# Properties predicted by machine learning for materials that may not exist (not calculations)

ML-r2SCAN+rVV10 gives the Ir(111)/MoSSe monolayer (Se side down) contact a work per unit area to rigidly separate the interface of 1.17 J m-2. ML-r2SCAN meta-GGA gives GaLa on amorphous Al2O3 (remark: a learned potential made the glass; this method failed a lab check) a gate electrode EWF of 3.34 eV.